# Properties predicted by machine learning

Calculations on La2ScOs4P3 (P-4m2, No. 115) with ML-r²SCAN yield a bulk modulus of 174 GPa. With ML-r²SCAN, we obtain for Ca2Pd3CuSi4 (P-4m2, No. 115) a bulk modulus of 111 GPa.